Learned estimates of DFT results for known or invented materials (not calculations)

## Fe3Pt (Pm-3n)
ML-r2SCAN results
F_vib including zero-point energy at 200 K: 13.7 meV per atom

## MgCuTa (F-43m)
ML-r2SCAN results
electronic density of states N(EF) with SO coupling: 0.500 per eV per atom

## Rh2HfGa (I4/mmm)
ML-r2SCAN results
spin-orbit-corrected cohesive energy E_coh: 5.80 eV per atom

## SrAl2GeS6 (R-3m)
ML-r²SCAN+rVV10 and r²SCAN results
effective longitudinal optical phonon frequency: 31.6 meV

## Fe2InTaO6 (R3)
ML-r2SCAN results
magnitude of the hydrostatic piezoelectric coefficient dh: 3.94 pC/N

## F-43m TiCoSb(110) on I-42m Cu2HgGeS4(110)
ML-r²SCAN+rVV10 results
interface dipole (ID): -1.14 eV

## Ba6Cu3C5 (P42mc)
ML-r2SCAN results
elastic anisotropy (universal index): 1.93

## CeCrNb4 (Pbam)
ML-r2SCAN results
magnitude of the spin polarization at the Fermi level: 0.3 %

## ErAu3Ga4 (P4/mmm)
ML-r2SCAN results
formation energy with SOC: -0.47 eV per atom

## Ca7MgNb4Fe4O24 (Cc)
ML-r²SCAN shifted to the HSE06 gap + SOC results
refractive index n (λ → ∞): 2.16

## MgCdZnP2 (P3m1)
ML-r²SCAN + SOC results
r2SCAN gap with SOC: 0.84 eV

## MoGe3Cu2 (P4/mmm)
ML-r2SCAN results
Im ε_inter at ħω = 5 eV: 12.2

## Rb2CuMgF6 (P4/mmm)
ML-r2SCAN results
elastic constant C11: 124 GPa

## ordered K0.75Li0.25F (Cmmm)
ML-r2SCAN results
Eg (r2SCAN, no SOC): 7.08 eV

## CaCd2Br6 (C2/m)
ML-r2SCAN results
Eg (r2SCAN, no SOC): 3.69 eV

## Cs2Ge2O5 (C2/c)
ML-r²SCAN+rVV10 results
F_vib including zero-point energy at 1000 K: -310 meV per atom